Calculated results with some random noise added

α-aluminum(III) oxide, V_O–V_O complex
functional: approximate HSE06 hybrid DFT
(0/1-) charge transition level below the CBM: 1.41 eV

monoclinic hafnium(IV) oxide [P21/c], Zr_Hf–Li_i complex
functional: approximate HSE06 hybrid DFT
remark: some electrons of Zr_Hf–Li_i(-1) may be the host's own; some electrons of Li_i(-1) may be the host's own
binding energy (Zr_Hf^0 + Li_i^1- → (Zr_Hf–Li_i)^1-, energy cost of separating the pair): 0.39 eV